Machine-learning estimates, not calculations

ML-predicted HSE06 hybrid DFT predicts that a defect pair of oxygen-site phosphorus and nitrogen at an interstitial site (P_O–N_i) in α-quartz GeO2 (remark: shallow levels aren't counted) has a transition level above valence band (+1/0) of 3.12 eV.

ML-HSE06 hybrid DFT predicts that C on N's site next to interstitial O in wurtzite GaN (space group P63mc) (remark: shallow levels aren't counted) has a transition level above valence band (+5/+4) of 0.04 eV.

ML-predicted HSE06 hybrid DFT gives a defect pair of silicon-site gallium and silicon-site rhenium (Ga_Si–Re_Si) in 4H-SiC (remark: shallow levels aren't counted) a transition level above valence band (0/-1) of 2.29 eV.

ML-predicted HSE06 hybrid DFT predicts that a defect pair of strontium-site magnesium and titanium-site manganese (Mg_Sr–Mn_Ti) in antiferrodistortive SrTiO3 has a binding energy (positive if they attract) (Mg_Sr(0) + Mn_Ti(+2) + h⁺ → Mg_Sr–Mn_Ti(+3)) of 0.17 eV.

ML-estimated HSE06 hybrid DFT gives Ge on Al's site next to interstitial Cr in alpha-Al2O3 (space group R-3c) a binding energy (positive if they attract) (between neutral defects) of 1.68 eV.

surrogate HSE06 hybrid DFT predicts that Te on Si's site next to interstitial K in diamond cubic Si (space group Fd-3m) has a binding energy (positive if they attract) (Te_Si(0) + K_i(+1) → Te_Si–K_i(+1)) of 0.41 eV.

ML-predicted r2SCAN meta-GGA gives B migration by the interstitial mechanism in YOF (space group R-3m) (rhombohedral, charge +1) a migration barrier of 0.93 eV.

ML-estimated HSE06 hybrid DFT gives a defect pair of scandium-site calcium and scandium-site iron (Ca_Sc–Fe_Sc) in cubic Sc2O3 a binding energy (positive if they attract) (between neutral defects) of 0.83 eV.

surrogate HSE06 hybrid DFT gives a defect pair of chlorine at an interstitial site and vanadium at an interstitial site in sinoite (Si2N2O) a binding energy (positive if they attract) (Cl_i(0) + vanadium_i(+1) → Cl_i–vanadium_i(+1)) of 2.29 eV.

surrogate HSE06 hybrid DFT gives a defect pair of zinc-site germanium and oxygen-site sulfur (Ge_Zn–S_O) in wurtzite ZnO (space group No. 186) a binding energy (positive if they attract) (between neutral defects) of 0.17 eV.

surrogate HSE06 hybrid DFT predicts that a defect pair of carbon at an interstitial site and lithium at an interstitial site (C_i–Li_i) in ordered Hf0.5Zr0.5O2 (space group No. 7) (chemically ordered alloy) has a binding energy (positive if they attract) (C_i(-2) + Li_i(+1) → C_i–Li_i(-1)) of 0.82 eV.

ML-estimated HSE06 hybrid DFT gives Ba on Si's site next to P on Si's site in α-quartz SiO2 (space group P3221) a binding energy (positive if they attract) (Ba_Si(-2) + P_Si(-1) → Ba_Si–P_Si(-3)) of 0.06 eV.

ML-HSE06 hybrid DFT gives Re on In's site next to Zr on Ga's site in CuAu-I ordered InGaAs2 (space group P-4m2) (an ordered alloy) a binding energy (positive if they attract) (Re_In(+1) + Zr_Ga(+1) → Re_In–Zr_Ga(+2)) of -0.11 eV.

estimated HSE06 hybrid DFT predicts that a defect pair of aluminum-site silver and aluminum-site cadmium (Ag_Al–Cd_Al) in cubic AlAs (remark: shallow levels aren't counted) has a transition level below conduction band (0/-1) of 1.71 eV.

surrogate HSE06 hybrid DFT predicts that a defect pair of a substitutional hydrogen dopant and a substitutional tellurium dopant (H_Ge–Te_Ge) in diamond-cubic Ge (space group No. 227) has a binding energy (positive if they attract) (between neutral defects) of 3.27 eV.

estimated r2SCAN meta-GGA gives Pd migration by the interstitial mechanism in TiO2 (space group I41/amd) (anatase, charge +3) a migration barrier of 1.22 eV.

ML-predicted HSE06 hybrid DFT gives a defect pair of zirconium-site barium and oxygen-site chlorine (Ba_Zr–Cl_O) in monoclinic ZrO2 (space group No. 14) a binding energy (positive if they attract) (Fermi level at the conduction band's bottom) of 0.78 eV.

estimated HSE06 hybrid DFT gives Mo on In's site next to interstitial H in bixbyite In2O3 (space group Ia-3) a binding energy (positive if they attract) (Mo_In(+3) + H_i(+1) → Mo_In–H_i(+4)) of -0.93 eV.

surrogate HSE06 hybrid DFT predicts that a defect pair of a substitutional cadmium dopant and a substitutional oxygen dopant (Cd_C–O_C) in diamond (C) has a binding energy (positive if they attract) (Cd_C(-2) + O_C(0) → Cd_C–O_C(-2)) of 4.49 eV.

surrogate HSE06 hybrid DFT gives a defect pair of boron-site cadmium and oxygen at an interstitial site (Cd_B–O_i) in h-BN (space group No. 194) (remark: shallow levels aren't counted) a transition level above valence band (+1/0) of 0.54 eV.

surrogate HSE06 hybrid DFT gives a defect pair of oxygen-site phosphorus and an oxygen vacancy (P_O–V_O) in bixbyite Y2O3 (remark: shallow levels aren't counted) a transition level above valence band (+5/+3) of 1.65 eV.

ML-predicted r2SCAN meta-GGA predicts that N migration by the interstitial mechanism in HfO2 (space group P21/c) (monoclinic, charge -3) has a migration barrier of 2.35 eV.

surrogate HSE06 hybrid DFT gives a defect pair of silicon-site carbon and germanium-site lanthanum (C_Si–La_Ge) in zinc-blende Si0.5Ge0.5 (space group No. 216) (chemically ordered alloy) a binding energy (positive if they attract) (Fermi level at the conduction band's bottom) of 0.98 eV.

ML-predicted r2SCAN meta-GGA gives Be migration by the interstitial mechanism in WS2 (space group P63/mmc) (bulk 2H, charge +2) a migration barrier of 0.65 eV.

estimated r2SCAN meta-GGA gives titanium diffusing interstitially in zinc-blende ZnSe (doubly positive) a migration barrier of 1.24 eV.

ML-predicted HSE06 hybrid DFT predicts that a defect pair of gallium-site potassium and sodium at an interstitial site (K_Ga–Na_i) in cubic GaP (remark: shallow levels aren't counted) has a transition level above valence band (+1/0) of 0.33 eV.

ML-estimated HSE06 hybrid DFT gives a defect pair of sulfur-site selenium and sodium at an interstitial site (Se_S–Na_i) in 2H-MoS2 (space group No. 194) a binding energy (positive if they attract) (Se_S(0) + Na_i(+1) → Se_S–Na_i(+1)) of -0.06 eV.

ML-HSE06 hybrid DFT gives a defect pair of indium-site silver and hydrogen at an interstitial site (Ag_In–H_i) in zinc-blende InP (remark: shallow levels aren't counted) a transition level above valence band (0/-1) of 0.2 eV.

ML-HSE06 hybrid DFT gives a defect pair of an aluminum vacancy and vanadium at an interstitial site in w-AlN a binding energy (positive if they attract) (between neutral defects) of 8.2 eV.

ML-estimated HSE06 hybrid DFT gives a defect pair of gallium-site boron and gallium-site strontium (B_Ga–Sr_Ga) in zinc-blende GaAs (space group No. 216) a binding energy (positive if they attract) (B_Ga(0) + Sr_Ga(0) → B_Ga–Sr_Ga(0)) of 0.48 eV.

surrogate HSE06 hybrid DFT predicts that a defect pair of zinc-site tin and nickel at an interstitial site (Sn_Zn–Ni_i) in cubic ZnTe has a binding energy (positive if they attract) (between neutral defects) of 0.31 eV.

ML-predicted HSE06 hybrid DFT predicts that a defect pair of copper-site magnesium and fluorine at an interstitial site (Mg_Cu–F_i) in Cu2O (space group No. 224) has a binding energy (positive if they attract) (Mg_Cu(+1) + F_i(-1) → Mg_Cu–F_i(0)) of 1.14 eV.